Estimates for ideal, clean interfaces

I-42d CaGeN2(110) on Imma Zn2SnO4(100) [spinel (110)] | surrogate r2SCAN+rVV10 | work of separation (WoS) 1.46 J/m2
P4/mmm FePt(100) on C2/c SnNb2O6(100) | surrogate r2SCAN+rVV10 (remark: this method failed a lab check: work of separation) | work of separation (WoS) 1.3 J/m2
R-3m B6P(01-12) with a Pmmn Cu3Al(001) overlayer | surrogate r2SCAN+rVV10 (remark: this method failed a lab check: work of separation) | work of separation (WoS) 2.91 J/m2
Cmcm YGe(010) on Pnma YCuS2(100) | surrogate r2SCAN+rVV10 (remark: this method failed a lab check: work of separation) | work of separation (WoS) 1.11 J/m2
Pm-3m PrB6(111) on Fm-3m Pt(111) | surrogate r2SCAN+rVV10 | work of separation (WoS) 3.33 J/m2
P6_3/mmc Ru2B3(10-11) with a Fm-3m Au(110) overlayer | surrogate r2SCAN+rVV10 | work of separation (WoS) 2.84 J/m2
Pnma HfSi(001) with an I4/mmm ZrH2(101) overlayer | surrogate r2SCAN+rVV10 | work of separation (WoS) 2.1 J/m2
P-4m2 InGaAs2(001) [zincblende (100)] with a Pm-3m Pd3Sn(110) overlayer | surrogate r2SCAN+rVV10 (remark: this method failed a lab check: work of separation) | work of separation (WoS) 1.99 J/m2